Estimates, from a fitted model

Columns: ML-estimated second-order elastic constant C44 [GPa]; ML-estimated bulk modulus B [GPa]; ML-estimated shear modulus G [GPa]; ML-estimated melting temperature [K]
Pb3MgTa2O9 | 76, 110, 62, 1596
Ba0.72Sr0.28BrF | 22.6, 44, 20, 1221
Ca2SrO3 | 73, 100, 71, 2667
LaCrSBr4 | 14.8, 31, 15, 1012
Sc2CH2 | 50.0, 100, 72, 1646